Surrogate-model predictions for possibly hypothetical materials

With ML-r2SCAN+SOC, we obtain for HgAgPSe4 in No. 7 an energy separation of the spin-split valence bands of 9.01 meV.

Calculations on V6Sc4ZrH6O20 in No. 176 with ML-DFT (r2SCAN) yield a vibrational contribution to the free energy at 1000 K of -134 meV atom⁻¹.

Calculations on Li4CoPaO6 in C2 with ML-r2SCAN+U shifted to the HSE06 gap yield an index of refraction at 589 nm of 2.07.

Calculations on Hf4GaC3 in R-3m with ML-DFT (r2SCAN) yield a √⟨v_F²⟩ of 6.27 ×10⁵ m/s.